Surrogate-model predictions

3C-SiC (No. 216), (C_Si + Ni_C) complex; ML-estimated HSE06; binding energy for Fermi level in the middle of the gap (positive = bound) 2.35 eV
monoclinic HfO2 (P21/c), Sc on Hf's site next to Si on Hf's site; ML-estimated HSE06; binding energy for (Sc_Hf–Si_Hf)²⁺ from Sc_Hf⁺ + Si_Hf⁺ (positive = bound) 0.48 eV